These calculated values have been blurred a little, so none is exact.

In approximate dielectric-dependent hybrid + spin-orbit coupling, the valence band offset (Sr₀.₅Pb₀.₅ZrO₃ relative to Sr₀.₅Pb₀.₅Zr₀.₅Ti₀.₅O₃) associated with Sr0.5Pb0.5ZrO3/Sr0.5Pb0.5Zr0.5Ti0.5O3 on BaSnO3(001) is -0.3 eV.
Based on approximate HSE06 + spin-orbit coupling, the valence band offset (In₀.₆₂₅Al₀.₂₅Ga₀.₁₂₅P relative to In₀.₃₇₅Al₀.₆₂₅As₀.₅P₀.₅) for In0.625Al0.25Ga0.125P/In0.375Al0.625As0.5P0.5 on InP(001) is estimated at -0.15 eV.
Next is the GaAs₁₋ₓPₓ (x = 0.5625)/GaP interface on GaAs₀.₄₃₇₅P₀.₅₆₂₅(001), where approximate HSE06 + spin-orbit coupling puts the valence band offset (GaAs₀.₄₃₇₅P₀.₅₆₂₅ relative to GaP) at about 0.25 eV.
The approximate dielectric-dependent hybrid + spin-orbit coupling result for the valence band offset (AgNbO₃ relative to K₀.₅Na₀.₅SbO₃) of the AgNbO₃/KₓNa₁₋ₓSbO₃ (x = 0.5) interface on K₀.₅Na₀.₅SbO₃(001) is 1.49 eV.
With exchange and correlation described by approximate HSE06 + spin-orbit coupling, the valence band offset (Al₀.₉₃₇₅Ga₀.₀₆₂₅P relative to AlAs₀.₃₁₂₅P₀.₆₈₇₅) for the AlₓGa₁₋ₓP (x = 0.9375)/AlAs₁₋ₓPₓ (x = 0.6875) interface on GaP(110) is -0.3 eV.
System: the CaZrₓSn₁₋ₓO₃ (x = 0.5)/K₀.₅Ag₀.₅Ta₀.₅Sb₀.₅O₃ interface on K₀.₅Ag₀.₅Ta₀.₅Sb₀.₅O₃(001); functional: approximate dielectric-dependent hybrid + spin-orbit coupling; valence band offset (CaZr₀.₅Sn₀.₅O₃ relative to K₀.₅Ag₀.₅Ta₀.₅Sb₀.₅O₃): about -0.5 eV.
Using approximate HSE06 + spin-orbit coupling, we find that the valence band offset (ZnS relative to GaAs₀.₂₅P₀.₇₅) for ZnS/GaAs0.25P0.75 on Hg0.0625Zn0.9375S(110) is -1.2 eV.
Within approximate HSE06 + spin-orbit coupling, the valence band offset (Cd₀.₉₃₇₅Mg₀.₀₆₂₅Te relative to CdSe₀.₁₈₇₅Te₀.₈₁₂₅) for Cd0.9375Mg0.0625Te/CdSe0.1875Te0.8125 on CdTe(001) comes to about 0.0 eV.
Density functional theory with approximate HSE06 + spin-orbit coupling puts the valence band offset (In₀.₅Al₀.₅As relative to InAs₀.₃₇₅P₀.₆₂₅) for the InₓAl₁₋ₓAs (x = 0.5)/InAs₁₋ₓPₓ (x = 0.625) interface on InP(001) at 0.20 eV.
Estimated valence band offset (Si₀.₅₆₂₅Ge₀.₄₃₇₅ relative to Si₀.₄₀₆₂₅Ge₀.₅₉₃₇₅) for the Si₁₋ₓGeₓ (x = 0.4375)/Si₁₋ₓGeₓ (x = 0.59375) interface on Ge(001) (approximate HSE06 + spin-orbit coupling): 0.1 eV.
Approximate HSE06 + spin-orbit coupling | the GaP₁₋ₓSbₓ (x = 0.0625)/AlₓGa₁₋ₓP (x = 0.875) interface on Al₀.₃₁₂₅Ga₀.₆₈₇₅P(110) | valence band offset (GaP₀.₉₃₇₅Sb₀.₀₆₂₅ relative to Al₀.₈₇₅Ga₀.₁₂₅P) | about 0.94 eV
Note that the approximate dielectric-dependent hybrid + spin-orbit coupling valence band offset (YAl₀.₅Lu₀.₅O₃ relative to KTaO₃) for the YAlₓLu₁₋ₓO₃ (x = 0.5)/KTaO₃ interface on PbTiO₃(001) is about 0.25 eV.
The approximate HSE06 + spin-orbit coupling value of the valence band offset (Si₀.₈₁₂₅Ge₀.₁₈₇₅ relative to Si₀.₅Ge₀.₅) for Si0.8125Ge0.1875/Si0.5Ge0.5 on Si0.75Ge0.25(001) is -0.48 eV.
The valence band offset (Ba₀.₅Sr₀.₅Hf₀.₅Ti₀.₅O₃ relative to NaTaO₃) for the Ba₀.₅Sr₀.₅Hf₀.₅Ti₀.₅O₃/NaTaO₃ interface on AgNbO₃(001), according to approximate dielectric-dependent hybrid + spin-orbit coupling, is about 0.19 eV.
The valence band offset (Zn₀.₁₈₇₅Cd₀.₈₁₂₅S relative to Al₀.₄₃₇₅Ga₀.₅₆₂₅P₀.₈₇₅Sb₀.₁₂₅) for the ZnₓCd₁₋ₓS (x = 0.1875)/Al₀.₄₃₇₅Ga₀.₅₆₂₅P₀.₈₇₅Sb₀.₁₂₅ interface on Ge(110), according to approximate HSE06 + spin-orbit coupling, is about -1.20 eV.
Approximate dielectric-dependent hybrid + spin-orbit coupling | the KₓAg₁₋ₓNbO₃ (x = 0.5)/KNbO₃ interface on KNbO₃(001) | valence band offset (K₀.₅Ag₀.₅NbO₃ relative to KNbO₃) | 0.3 eV
